Estimated by a model fitted to DFT

According to ML-estimated r2SCAN+rVV10, hexagonal LaGa₂ (0001) grown on monoclinic XeF₃ (10-1) (remark: this method failed a lab check: work of separation) has a work of separation W_sep of 10.39 J/m2.

According to ML-estimated r2SCAN+rVV10, Re-ended ReB₂ (0001) covered by Y (0001) (remark: this method has passed no lab check, and failed one on pairs that react) has a work of separation W_sep of 3.48 J/m2.

At the ML-estimated r2SCAN+rVV10 level, rhombohedral CaSnF₆ (01-12) grown on hexagonal InGaO₃ (0001) shows a work of separation W_sep of 0.95 J/m2.

At the ML-estimated r2SCAN+rVV10 level, 413 MAX phase AlTi₄N₃ (0001) grown on hexagonal AuSn (0001) shows a work of separation W_sep of 3.67 J/m2.